Properties predicted by machine learning for known or invented materials (not first-principles results):

At the ML-r²SCAN level, SrBiInO<sub>4</sub> (space group Cmcm, no. 63) shows an elastic constant (C11) of 131 GPa.
At the ML-r²SCAN level, Ba<sub>4</sub>ZnSi<sub>3</sub> (space group Pmm2, no. 25) shows an elastic constant (C11) of 59 GPa.
According to ML-r²SCAN, LaRhPaF (space group P4/nmm) has an elastic constant (C11) of 148 GPa.
According to ML-r²SCAN, TiVSi (space group P-62m, no. 189) has an elastic constant (C11) of 277 GPa.
At the ML-r²SCAN level, EuAg4Sb2 (space group R-3m) shows an elastic constant (C11) of 106 GPa.
According to ML-r2SCAN+rVV10, SrCaTeSe (space group P4/nmm) has an elastic constant (C11) of 76 GPa.
According to ML-r²SCAN, K<sub>2</sub>Be<sub>17</sub>B<sub>6</sub>N<sub>2</sub>O<sub>24</sub> (space group Pnma, no. 62) has an elastic constant (C11) of 296 GPa.
According to ML-r2SCAN+rVV10, C<sub>14</sub>H<sub>13</sub>IO<sub>6</sub>Mg (space group P-1, no. 2) has an elastic constant (C11) of 28 GPa.
According to ML-r²SCAN, Ba2Zn3InGe4 (space group P-4m2) has an elastic constant (C11) of 92 GPa.
At the ML-r²SCAN level, NaNbGe<sub>2</sub>O<sub>7</sub> (space group C2, no. 5) shows an elastic constant (C11) of 196 GPa.
At the ML-r²SCAN level, Sr<sub>10</sub>CrIn<sub>6</sub>Pd<sub>2</sub> (space group Pmm2, no. 25) shows an elastic constant (C11) of 49 GPa.
According to ML-r2SCAN+U, AgBaO(AsO<sub>4</sub>) (space group C2/c, no. 15) has an elastic constant (C11) of 76 GPa.